Machine-learning estimates, not calculations

A nitrogen atom at an interstitial site beside an arsenic atom occupying a germanium site in SiGe, ordered as zinc blende (the real alloy is random) was studied in ML-estimated HSE06, where its energy released by the reaction As_Ge(+1) + N_i(-1) → As_Ge–N_i(0) equals 0.66 eV.

A nearest-neighbor pair of substitutional Y on the Be sublattice and Cl on the O site in wurtzite BeO (P63mc) was studied in ML-predicted HSE06, where its binding energy in the neutral charge state equals 3.22 eV.

La on Ga's site next to interstitial Fe in monoclinic Ga2O3 was studied in estimated HSE06, where its binding energy (positive if they attract) (La_Ga(0) + Fe_i(0) → La_Ga–Fe_i(0)) equals 0.16 eV.

Within estimated HSE06, S occupying one O site adjacent to the Ca-on-Sn substitution in rutile SnO2 (P42/mnm) is found to have an energy released by the reaction Ca_Sn(-2) + S_O(0) → Ca_Sn–S_O(-2) of 0.34 eV.

Be replacing an In atom beside Al replacing an In atom in zinc-blende InP was studied in ML-estimated HSE06, where its fixed-charge binding energy for Al_In(0) + Be_In(-1) → Al_In–Be_In(-1) equals -0.06 eV.

Within estimated HSE06, Be on Hf's site next to Cd on Hf's site in monoclinic HfO2 is found to have a binding energy (positive if they attract) (Fermi level at the host's own trapped hole's level) of 0.82 eV.

Within ML-HSE06, the Ti_Sc substitutional defect and Be substituting for Sc on neighbouring sites in bixbyite Sc2O3 is found to have a binding energy, neutral complex from neutral partners of 3.43 eV.

Substitutional Zn on the Si site with the In_Si substitutional defect as its nearest neighbour in diamond cubic Si was studied in ML-HSE06, where its energy released by the reaction In_Si(0) + Zn_Si(0) → In_Si–Zn_Si(0) equals 1.47 eV.

The Fe_Zr-S_O pair in monoclinic ZrO2 was studied in ML-predicted HSE06, where its binding energy for Fe_Zr(-1) + S_O(+4) → Fe_Zr–S_O(+3) equals 2.04 eV.

One Si atom in place of a host Ga atom and the C interstitial on neighbouring sites in zinc-blende GaP was studied in ML-predicted HSE06, where its binding energy (positive if they attract) (between neutral defects) equals 1.78 eV.

The nearest-neighbour configuration of a single Hf atom replacing Al and the Mo_Al substitutional defect in theta-Al2O3 (C2/m) was studied in ML-predicted HSE06, where its reaction energy gain for Hf_Al(+1) + Mo_Al(+2) → Hf_Al–Mo_Al(+3) equals -0.88 eV.

Within ML-HSE06, the first-neighbour pair formed by an extra Na atom between lattice sites and O at a site normally held by N in beta-Si3N4 (P63/m) is found to have a reaction energy gain for O_N(-1) + Na_i(+1) → O_N–Na_i(0) of 1.42 eV.